According to ML-DFT-r2SCAN, a neutral O vacancy in Y2GeO5 (space group Cmc21) (O-rich) has a defect formation energy of 3.91 eV.

At the ML-DFT-r2SCAN level, Zn3Pt2Y3 (space group Cmcm, no. 63) shows a formation energy from the elements of -0.84 eV/atom.

According to ML-r²SCAN+rVV10, Ca3Lu2Se4S11 (space group I4/mmm) (at 300 K) has an isotopically pure lattice thermal conductivity of 1.40 W/m·K.

At the ML-r²SCAN+rVV10 with HSE06 band edges level, fluorine at the tellurium position in ordered GeTe0.5Se0.5 (space group Pm, no. 6) (in the growth that favours it most) (remark: further charges may be stable) shows a defect formation enthalpy with the Fermi energy at midgap of 1.24 eV.

At the ML-r²SCAN+rVV10 with HSE06 band edges level, 1L-Sb2Te3 in contact with tungsten disilicide (110) (remark: this method failed a lab check) shows an n-SBH of -0.22 eV.

According to ML-DFT-r2SCAN, Al3Zr5C2 (space group Pmma, no. 51) has a B0 of 126 GPa.

At the ML-r²SCAN with HSE06 band edges level, Rh on Ta's site in Zn2TaN3 (space group C2/c) (in the growth that favours it most) (remark: further charges may be stable) shows a defect formation enthalpy with the Fermi energy at midgap of 3.77 eV.

According to ML-DFT-HSE06, ytterbium at the lithium position in In2Zn6Al3Li3PoS14 (space group P2_1, no. 4) (remark: further charges may be stable) has a (+1/0) CTL above the VBM of 2.55 eV.

At the ML-r²SCAN+rVV10 with HSE06 band edges level, Ca4As2O(001)/iridium trifluoride (0001) shows a valence band lineup (Ca4As2O measured from IrF3) of 1.40 eV.

According to ML-RPBE, a (001) slab of Ti4Sr4SeN7 (space group P-42m, no. 111) has a N adsorption energy (RPBE) of 0.94 eV.

According to ML-DFT-r2SCAN, a neutral aluminum vacancy defect in AlFe2Si (space group I4/mmm, no. 139) (Al-rich) has a defect formation energy of 1.85 eV.

According to ML-HSE06 with spin–orbit coupling, the interface of Si1−xGex (x = 0.1875) with In0.375Al0.625As0.5P0.5 (substrate: Si0.875Ge0.125(001)) (remark: this method failed a lab check) has a conduction band lineup (In0.375Al0.625As0.5P0.5 measured from Si0.8125Ge0.1875) of 0.20 eV.

At the ML model of the study of adsorption in HSE06+D4 (starting from r²SCAN's structures) level, a (001) slab of Zr3Te (space group I-4, no. 82) shows a ΔE_ads of S (HSE06-D4) of -3.88 eV.

At the ML-r²SCAN+rVV10 level, Y3Se (space group R-3m, no. 166) shows an estimated bandgap energy of 0.00 eV.

According to ML-r²SCAN+U, Pb2ZrTcO6 (space group R3) has a B0 of 122 GPa.

At the ML-DFT-r2SCAN level, YN (space group P6_3/mmc, no. 194) shows a formation energy from the elements of -1.81 eV/atom.